Estimates for ideal, clean interfaces

{"compound": "HoMg(110)/MoP2(010)", "method": "ML-estimated r2SCAN+rVV10", "work of separation [J/m²]": 2.82}
{"compound": "Be(10-10)/RuGa2(010)", "method": "ML-estimated r2SCAN+rVV10", "remark": "this method failed a lab check: work of separation", "work of separation [J/m²]": 3.05}
{"compound": "P-3m1 Co2AlSi2(0001) on Fd-3m YNi2(111)", "method": "ML-estimated r2SCAN+rVV10", "work of separation [J/m²]": 3.39}
{"compound": "Fm-3m Au(110) on Pnma CsPbBr3(010)", "method": "ML-estimated r2SCAN+rVV10", "remark": "this method failed a lab check: work of separation", "work of separation [J/m²]": 0.73}
{"compound": "Ibam SiSe2(100) on Pna21 BeSiN2(100)", "method": "ML-estimated r2SCAN+rVV10", "work of separation [J/m²]": 0.43}
{"compound": "HfS2(0001)/YCuO2(11-20)", "method": "ML-estimated r2SCAN+rVV10", "work of separation [J/m²]": 0.59}
{"compound": "ThP(100)/VFeSb(100)", "method": "ML-estimated r2SCAN+rVV10", "remark": "this method failed a lab check: work of separation", "work of separation [J/m²]": 2.67}
{"compound": "Ca4P2O(001)/FeGa3(001)", "method": "ML-estimated r2SCAN+rVV10", "work of separation [J/m²]": 1.52}
{"compound": "Mg(10-10)/Co2Al9(101)", "method": "ML-estimated r2SCAN+rVV10", "work of separation [J/m²]": 2.18}
{"compound": "CuAu(101) on NaCl(001) (rock salt structure)", "method": "ML-estimated r2SCAN+rVV10", "remark": "this method failed a lab check: a work of adhesion's change between two substrates", "work of separation [J/m²]": 0.44}
{"compound": "LaPd3(100)/cubic ZnS(100)", "method": "ML-estimated r2SCAN+rVV10", "remark": "this method failed a lab check: work of separation", "work of separation [J/m²]": 1.61}
{"compound": "P63/mmc Tl(10-10) on R-3c LaCuO3(01-12)", "method": "ML-estimated r2SCAN+rVV10", "work of separation [J/m²]": 2.35}
{"compound": "NbAs(001)/Re(0001)", "method": "ML-estimated r2SCAN+rVV10", "work of separation [J/m²]": 4.94}
{"compound": "LaMg(100)/Mo3Si(100)", "method": "ML-estimated r2SCAN+rVV10", "work of separation [J/m²]": 2.85}
{"compound": "Fm-3m SnF3(110) on R-3 Ba2BiSbO6(10-14)", "method": "ML-estimated r2SCAN+rVV10", "work of separation [J/m²]": 0.84}
{"compound": "Pt(100)/YRh2(111)", "method": "ML-estimated r2SCAN+rVV10", "work of separation [J/m²]": 4.85}
{"compound": "Ac(100)/rhombohedral LaAlO3(01-12)", "method": "ML-estimated r2SCAN+rVV10", "remark": "this method failed a lab check: work of separation", "work of separation [J/m²]": 1.45}
{"compound": "GeO2(110) (rutile type)/Al(001) interface", "method": "ML-estimated r2SCAN+rVV10", "remark": "this method failed a lab check: a work of adhesion's change between two substrates", "work of separation [J/m²]": 1.44}
{"compound": "Mo2N(101)/Cu3Sn(021)", "method": "ML-estimated r2SCAN+rVV10", "work of separation [J/m²]": 4.05}
{"compound": "Fm-3m La(111) on Pa-3 ZnSe2(100)", "method": "ML-estimated r2SCAN+rVV10", "remark": "this method failed a lab check: work of separation", "work of separation [J/m²]": 4.06}
{"compound": "FePd(001)/TlF(100)", "method": "ML-estimated r2SCAN+rVV10", "remark": "this method failed a lab check: work of separation", "work of separation [J/m²]": 0.68}
{"compound": "PtCoO2(0001)/Ta2Ni(101)", "method": "ML-estimated r2SCAN+rVV10", "work of separation [J/m²]": 6.83}
{"compound": "NaI(100)/PbSe(110)", "method": "ML-estimated r2SCAN+rVV10", "work of separation [J/m²]": 0.27}
{"compound": "Pt(100)/Zr5Si3(10-10)", "method": "ML-estimated r2SCAN+rVV10", "work of separation [J/m²]": 5.99}
{"compound": "Ti2GaC(0001)/YScO3(110)", "method": "ML-estimated r2SCAN+rVV10", "remark": "this method failed a lab check: work of separation", "work of separation [J/m²]": 2.26}
{"compound": "BaNb4O6(001)/Cu(111)", "method": "ML-estimated r2SCAN+rVV10", "work of separation [J/m²]": 1.49}
{"compound": "P63/mmc NbSe2(0001) on Pmmn Ag3Sn(001)", "method": "ML-estimated r2SCAN+rVV10", "work of separation [J/m²]": 0.86}
{"compound": "Co2Al9(001)/Tc(10-10)", "method": "ML-estimated r2SCAN+rVV10", "work of separation [J/m²]": 4.31}
{"compound": "Rh(110)/CuAlSe2(101)", "method": "ML-estimated r2SCAN+rVV10", "remark": "this method failed a lab check: work of separation", "work of separation [J/m²]": 2.34}
{"compound": "TiAl(110)/TaN(11-20) (P-62m)", "method": "ML-estimated r2SCAN+rVV10", "work of separation [J/m²]": 3.65}
{"compound": "orthorhombic perovskite-type LaScO3(100)/Pb(001) interface", "method": "ML-estimated r2SCAN+rVV10", "remark": "this method failed a lab check: a work of adhesion's change between two substrates", "work of separation [J/m²]": 0.57}
{"compound": "ZrC(100)/Ag2BaGeS4(001)", "method": "ML-estimated r2SCAN+rVV10", "remark": "this method failed a lab check: work of separation", "work of separation [J/m²]": 0.93}